Neural-network predictions for materials that may not exist (not calculations)

Calculations on BaTb3Cu3Te8Au (space group P-31c) with ML-r2SCAN+rVV10 (remark: 4f levels left out) yield an estimated change in band gap per unit volumetric strain of 2.31 eV.
Calculations on HfK2I6 (space group Fm-3m) with ML-r2SCAN+rVV10 yield an estimated change in band gap per unit volumetric strain of 1.89 eV.
With ML-r2SCAN+rVV10, we obtain for C4H16F2CuMo4O8 (space group P-1) an estimated change in band gap per unit volumetric strain of 0.10 eV.
Calculations on V5Ca3O12 (space group R-3c) with ML-r2SCAN+U yield an estimated change in band gap per unit volumetric strain of 1.18 eV.
With ML-r2SCAN meta-GGA, we obtain for Sc2Cr4SnSe3S8 (space group F-43m) an estimated change in band gap per unit volumetric strain of 0.39 eV.
With ML-r2SCAN+rVV10, we obtain for C4H10CaCl4F6N2 (space group C2/c) an estimated change in band gap per unit volumetric strain of -0.82 eV.
Calculations on Mo2YSbO9 (space group C2/c) with ML-r2SCAN+rVV10 yield an estimated change in band gap per unit volumetric strain of 2.08 eV.
Calculations on SrBiAuS4 (space group P21/m) with ML-r2SCAN+rVV10 yield an estimated change in band gap per unit volumetric strain of 1.30 eV.
Calculations on In4RhI3O15 (space group R3m) with ML-r2SCAN meta-GGA yield an estimated change in band gap per unit volumetric strain of -2.02 eV.
Calculations on SnGaBF10 (space group Imma) with ML-r2SCAN meta-GGA yield an estimated change in band gap per unit volumetric strain of -1.61 eV.
With ML-r2SCAN+rVV10, we obtain for C5H5NaF4KNO (space group Pbcm) an estimated change in band gap per unit volumetric strain of 1.20 eV.
With ML-r2SCAN meta-GGA, we obtain for Hg4Nd3Rb15As2O19 (space group P1) (remark: 4f levels left out) an estimated change in band gap per unit volumetric strain of -0.62 eV.
With ML-r2SCAN meta-GGA, we obtain for Ba2RhNbO6 (space group Fm-3m) an estimated change in band gap per unit volumetric strain of -3.49 eV.
With ML-r2SCAN meta-GGA, we obtain for BaAgGaF6 (space group P-31c) an estimated change in band gap per unit volumetric strain of 0.09 eV.
With ML-r2SCAN+rVV10, we obtain for C4H6NiN8 (space group P21/c) an estimated change in band gap per unit volumetric strain of 1.15 eV.
Calculations on ArSe2 (space group P21) with ML-r2SCAN+rVV10 yield an estimated change in band gap per unit volumetric strain of 2.08 eV.
Calculations on Cr4YBa3O14 (space group P4/m) with ML-r2SCAN+U yield an estimated change in band gap per unit volumetric strain of 0.29 eV.
With ML-r2SCAN+rVV10, we obtain for C4H10CuAs2O4 (space group C2/m) an estimated change in band gap per unit volumetric strain of 0.10 eV.
Calculations on KPO2(SO4) (space group P212121) with ML-r2SCAN meta-GGA yield an estimated change in band gap per unit volumetric strain of -2.43 eV.
With ML-r2SCAN+U, we obtain for CdMn2Lu2P2O14 (space group P-42m) an estimated change in band gap per unit volumetric strain of -3.43 eV.
With ML-r2SCAN meta-GGA, we obtain for BiLu3S6 (space group Ia-3) an estimated change in band gap per unit volumetric strain of 2.28 eV.
Calculations on dicesium pentasulfide (Cs2S5) (space group P212121) with ML-r2SCAN+rVV10 yield an estimated change in band gap per unit volumetric strain of 0.29 eV.
With ML-r2SCAN meta-GGA, we obtain for MgKBO3 (space group P213) an estimated change in band gap per unit volumetric strain of -5.32 eV.
Calculations on KTaF6 (space group R-3) with ML-r2SCAN meta-GGA yield an estimated change in band gap per unit volumetric strain of -0.18 eV.
Calculations on PtP10 (space group P-1) with ML-r2SCAN+rVV10 yield an estimated change in band gap per unit volumetric strain of 3.39 eV.
Calculations on C2H2BrN3Si (space group P21/c) with ML-r2SCAN+rVV10 yield an estimated change in band gap per unit volumetric strain of 0.69 eV.
With ML-r2SCAN+U, we obtain for Mn2FeO6 (space group P-31m) an estimated change in band gap per unit volumetric strain of -0.21 eV.
With ML-r2SCAN meta-GGA, we obtain for ordered Al0.75In1.25O3 (space group Ia-3d) an estimated change in band gap per unit volumetric strain of -5.17 eV.
With ML-r2SCAN meta-GGA, we obtain for TiZr2GeO8 (space group C2) an estimated change in band gap per unit volumetric strain of -2.48 eV.
Calculations on copper(II) orthophosphate (Cu3(PO4)2) (space group P21/c) with ML-r2SCAN+U yield an estimated change in band gap per unit volumetric strain of 0.89 eV.
Calculations on C13H13AgN2O2S (space group P-1) with ML-r2SCAN+rVV10 yield an estimated change in band gap per unit volumetric strain of 1.41 eV.